Estimates for ideal, clean interfaces

{"formula": "TlCl(100)/Cu2ZnSnS4(001) interface", "xc": "ML-predicted r²SCAN+rVV10", "work of separation [J/m²]": 0.47}
{"formula": "R-3m Bi(0001) on P21/m ZrTe3(10-1)", "xc": "ML-predicted r²SCAN+rVV10", "work of separation [J/m²]": 0.4}
{"formula": "TaTe2(20-1)/VRh3(111) interface", "xc": "ML-predicted r²SCAN+rVV10", "work of separation [J/m²]": 1.73}
{"formula": "TiSi2(010) (Cmcm)/Bi2MgO6(100) interface", "xc": "ML-predicted r²SCAN+rVV10", "remark": "this method failed a lab check: work of separation", "work of separation [J/m²]": 4.61}
{"formula": "MoB2(10-14)/Nb3Si2(100) interface", "xc": "ML-predicted r²SCAN+rVV10", "work of separation [J/m²]": 3.72}
{"formula": "Nb6C5(110)/Co2FeAl(111) interface", "xc": "ML-predicted r²SCAN+rVV10", "work of separation [J/m²]": 4.45}
{"formula": "Ta2N(0001)/hexagonal MoS2(0001) interface", "xc": "ML-predicted r²SCAN+rVV10", "remark": "this method failed a lab check: work of separation", "work of separation [J/m²]": 2.8}
{"formula": "AgCl(110)/SrMg2As2(0001) interface", "xc": "ML-predicted r²SCAN+rVV10", "work of separation [J/m²]": 1.24}
{"formula": "Ce(111) on KMgF3(110) (cubic perovskite structure)", "xc": "ML-predicted r²SCAN+rVV10", "remark": "this method failed a lab check: a work of adhesion's change between two substrates", "work of separation [J/m²]": 0.83}
{"formula": "LiPd(10-11)/CuGaSe2(101) interface", "xc": "ML-predicted r²SCAN+rVV10", "remark": "this method failed a lab check: work of separation", "work of separation [J/m²]": 1.62}
{"formula": "I4/mcm TiSb2(110) on P63/mmc Zr2N2S(0001)", "xc": "ML-predicted r²SCAN+rVV10", "remark": "this method failed a lab check: work of separation", "work of separation [J/m²]": 0.96}
{"formula": "NbB(010)/NbO(100) interface", "xc": "ML-predicted r²SCAN+rVV10", "work of separation [J/m²]": 4.12}